Machine-learning estimates, not calculations

ML-estimated HSE06 predicts that the copper–tantalum complex (Cu_i–Ta_Hf) in monoclinic hafnium oxide has a binding energy (Ta_Hf^{0} + Cu_i^{0} -> (Ta_Hf–Cu_i)^{0}, positive means attraction) of 0.66 eV.